Estimated by a model fitted to DFT

Within ML-predicted r²SCAN+rVV10, the interface between titanium aluminide (101) and lanthanum gallate (120) (remark: this method failed a lab check: a work of adhesion's change between two substrates) is found to have a work of separation of 2.1 J/m².
P-6m2 molybdenum monocarbide (11-20) grown on P213 PdGa(100) was studied in ML-predicted r²SCAN+rVV10, where its work of separation equals 3.26 J/m².
Within ML-predicted r²SCAN+rVV10, Pm-3m HoMg(110) grown on Pm-3m Cu3Au(111) is found to have a work of separation of 2.84 J/m².
the interface between strontium(001) and baddeleyite-structured hafnium oxide (111) was studied in ML-predicted r²SCAN+rVV10 (remark: this method failed a lab check: a work of adhesion's change between two substrates), where its work of separation equals 0.87 J/m².
Within ML-predicted r²SCAN+rVV10, Fd-3m LaMg2(110) grown on P6/mmm hafnium diboride (10-11) is found to have a work of separation of 2.79 J/m².
Fm-3m strontium sulfide (100) grown on I41/amd hafnium silicate (110) was studied in ML-predicted r²SCAN+rVV10, where its work of separation equals 0.48 J/m².
the interface between scandium(0001) and lithium carbonate (001) was studied in ML-predicted r²SCAN+rVV10 (remark: this method failed a lab check: a work of adhesion's change between two substrates), where its work of separation equals 0.59 J/m².
Pnma platinum monogermanide (001) grown on Fm-3m cobalt(100) was studied in ML-predicted r²SCAN+rVV10, where its work of separation equals 3.02 J/m².